# Approximate values from a learned model (not first-principles results)

When NaAg₃TiTe₄ (P-43m) is calculated with ML-r²SCAN, the hole effective mass is 0.66 m0.

We ran ML-r²SCAN on Hf₅ZrCN₄ (Cmmm) and found that its bulk modulus K is 247 GPa.